Estimates for ideal, clean interfaces

Im-3m Mo(100) on Fm-3m HfB12(111)
functional: estimated r²SCAN+rVV10
work of separation: 6 J/m²

CuPN2(101) [I-42d] deposited on magnesium fluoride (100) [P4_2/mnm]
functional: estimated r²SCAN+rVV10
work of separation: 0.9 J/m²

V3B4(001) [Immm] deposited on YNi2(111) [Fd-3m]
functional: estimated r²SCAN+rVV10
work of separation: 3.6 J/m²

nickel monoaluminide (110) [Pm-3m] deposited on BaCu2Se2(101) [Pnma]
functional: estimated r²SCAN+rVV10
remark: this method failed a lab check: work of separation
work of separation: 1.5 J/m²

palladium(100) [Fm-3m] deposited on silicon(100) [Fd-3m]
functional: estimated r²SCAN+rVV10
remark: this method failed a lab check: work of separation
work of separation: 5.2 J/m²

silver(111) [Fm-3m] deposited on pentaniobium trisilicide (110) [I4/mcm]
functional: estimated r²SCAN+rVV10
work of separation: 2.7 J/m²

magnesium oxide (100) [Fm-3m] deposited on Sr4As2O(001) [I4/mmm]
functional: estimated r²SCAN+rVV10
work of separation: 0.6 J/m²

Cu3Au(111) [Pm-3m] deposited on YMg(100) [Pm-3m]
functional: estimated r²SCAN+rVV10
work of separation: 2.8 J/m²

dysprosium(10-10) [P6_3/mmc] deposited on Sr2ZnN2(001) [I4/mmm]
functional: estimated r²SCAN+rVV10
remark: this method failed a lab check: work of separation
work of separation: 1.7 J/m²

chrome carbide (001) [Pnma] deposited on TbMg(110) [Pm-3m]
functional: estimated r²SCAN+rVV10
work of separation: 3.2 J/m²

ZrW2(110) [Fd-3m] deposited on aluminum tantalate (010) [Pbcn]
functional: estimated r²SCAN+rVV10
remark: this method failed a lab check: work of separation
work of separation: 2.4 J/m²

Re(0001) on BaWO4(001) (scheelite structure)
functional: estimated r²SCAN+rVV10
remark: this method failed a lab check: a work of adhesion's change between two substrates
work of separation: 0.8 J/m²